Output of a DFT surrogate for known or invented materials.

According to ML-r2SCAN, trigonal Cr$_{3}$Fe$_{2}$Pd$_{2}$Ru$_{3}$V (space group P-31m, no. 162) has a formation energy of -0.01 eV per atom. At the ML-r2SCAN level, orthorhombic Co$_{30}$Mo$_{3}$Nb$_{2}$ (space group Cmmm, no. 65) (remark: without LO-TO splitting) shows a top zone-centre optical mode of 339 1/cm. At the ML-r2SCAN level, orthorhombic BeCsPSe$_{2}$Th (space group Cmcm, no. 63) shows an ε$_{elec}$ from r2SCAN of 5.71. According to ML-r2SCAN+rVV10, the (0 0 1) face of orthorhombic Cu$_{2}$NaO$_{2}$ (space group Pnma, no. 62) has an IP of 3.23 eV. According to ML-r2SCAN+rVV10, a neutral missing P atom in monoclinic CuGaP$_{2}$Sr (space group P2$_{1}$/c, no. 14) (at the P-rich extreme) has an energy of formation of 2.80 eV. According to ML-r2SCAN+rVV10 with HSE06 band edges, Fe(110)/1L-α-In$_{2}$Se$_{3}$ (octahedral In down) (remark: this method failed a lab check) has an n-SBH of 0.01 eV. According to ML-r2SCAN, hexagonal AgGa$_{4}$Pd$_{2}$ (space group P-6, no. 174) has a predicted electronic band gap of 0.00 eV. According to ML-HSE06+SOC, the junction between Si$_{0.90625}$Ge$_{0.09375}$ and Si$_{0.78125}$Ge$_{0.21875}$, strained to Si$_{0.15625}$Ge$_{0.84375}$ (001) (remark: this method failed a lab check) has a valence band offset of Si$_{0.90625}$Ge$_{0.09375}$ with respect to Si$_{0.78125}$Ge$_{0.21875}$ of -0.05 eV. At the ML-HSE06 level, the (11-20) surface of YGaO3 (space group P63cm) (from the bulk band edges) shows an IP of 7.03 eV. At the ML-r2SCAN level, the largely disordered AuZr/a-Al$_{2}$O$_{3}$ interface, interfacial oxygen 4.5 nm⁻² (remark: a learned potential made the glass) shows an unrelaxed work of separation of 3.39 J/m2. At the ML-r2SCAN on a learned potential's paths level, diffusion of interstitial F in cubic perovskite F$_{3}$RbSr (ion charge: -1, path: the easiest) shows a barrier height for migration of 0.31 eV. At the ML-r2SCAN level, trigonal AuGa$_{9}$HfPt$_{8}$Ta$_{8}$ (space group P31m, no. 157) (temperature: 300) shows a κ$_{L}$ (avg., isotopically pure, 300 K, r2SCAN-BTE) of 19.5 W/mK. At the ML-r2SCAN level, the (1 1 1) face of orthorhombic Ir$_{3}$Ni$_{5}$ (space group Cmmm, no. 65) shows a workfunction of 4.87 eV. According to ML-r2SCAN+rVV10, NiSi$_{2}$(110)/1L-BiOCl has an unrelaxed work of separation W$_{sep}$ of 0.27 J/m2. At the ML-r2SCAN with HSE06's shift level, non-crystalline SbTeSe (atomic ratio Sb:Te:Se = 26:24:50) (remark: a learned potential made the glass; this method failed a lab check) shows a predicted optical band gap (Tauc) of 0.92 eV. According to ML-r2SCAN+rVV10, Y as a dilute alloying solute in hexagonal C (space group P6$_{3}$/mmc, no. 194) has a heat of solution ΔH$_{sol}$ from the pure element of 6.16 eV. According to ML-r2SCAN, non-crystalline Zr–Y–Ti–O (21.4 at.% Zr, 7.3 at.% Y, 5.9 at.% Ti and 65.5 at.% O) (remark: a learned potential made the glass) has a zero-frequency dielectric constant of 23.3. According to ML-r2SCAN, the (1 1 -1) face of monoclinic O$_{4}$Sr$_{2}$ (space group C2/m, no. 12) (from the bulk band edges) has an IP of 4.50 eV. According to ML-r2SCANh, Na3La5P2H3O13 (space group C2) has an ε$_{∞}$ of 3.41. According to ML-r2SCAN+rVV10, cubic ScPd$_{3}$(100)/rhombohedral BaTiF$_{6}$(11-20) (remark: this method failed a lab check) has a work of separation per unit area of 0.77 J/m2. According to an ML model of the study of a defect (r2SCAN, against HSE06's band edges), an interstitial H atom in α-BiNbO$_{4}$ (remark: further charges may be stable) has a defect formation energy at mid-gap under the most favorable growth conditions of 0.01 eV. According to ML-r2SCAN, the (2 0 1) face of tetragonal Au$_{6}$La$_{2}$Pd$_{2}$Sr$_{6}$Zn$_{7}$ (space group P4/mmm, no. 123) has a r2SCAN-calculated hydrogen adsorption energy ΔE_H of -0.49 eV. According to ML-r2SCAN, Ge(111) contacted by NiP has a specific interfacial energy of 0.97 J/m2. At the ML-r2SCAN on a learned potential's paths level, Ba vacancy diffusion in rhombohedral Al$_{12}$Ba$_{7}$CaGeO$_{24}$ (space group R3m, no. 160) (ion charge: 2, path: the easiest) shows a barrier height for migration of 1.91 eV.